Machine-learning estimates:

With ML-RPBE, we obtain for the (010) facet of orthorhombic Al1 Mg2 Y2 in #71 a CO adsorption energy (RPBE) of -1.9 eV.
Calculations on amorphous Ta91Zr4Zn5 oxide with ML-r2SCAN+rVV10 (remark: a learned potential made the glass) yield a Young's modulus of elasticity of 94 GPa.
With ML-HSE06 with spin–orbit coupling, we obtain for the AlAsSb (81.25% Sb)/In$_{0.25}$Al$_{0.75}$As$_{0.875}$Sb$_{0.125}$ heterojunction on a (001) GaP substrate (remark: this method failed a lab check) a conduction band offset (second layer relative to the first layer) of 0.2 eV.
Calculations on the (0001) surface of Ti8Mn8FeCo2Sn in R-3m with ML-r²SCAN yield a WF of 4.2 eV.